Q: What does ML-r²SCAN+rVV10 with HSE06 band edges give for orthorhombic BiF<sub>3</sub>(010) with a monoclinic Ta<sub>2</sub>O<sub>5</sub>(110) overlayer?
A: The valence band lineup (film measured from the substrate) is 1.42 eV.

Task: estimate the ML-r²SCAN+rVV10 with HSE06 band edges result for Ia-3 In2O3(100) on R-3 Ca2BiSbO6(01-12).
Answer: valence band lineup (film measured from the substrate) -1.57 eV

Q: What does ML-r²SCAN+rVV10 with HSE06 band edges give for I-42d ZnSnSb2(110) on F-43m GaP(100)?
A: The valence band lineup (film measured from the substrate) is 0.85 eV.

Task: estimate the ML-r²SCAN+rVV10 with HSE06 band edges result for cubic BP(110) with a tetragonal MgAs<sub>4</sub>(100) overlayer.
Answer: valence band lineup (film measured from the substrate) 0.25 eV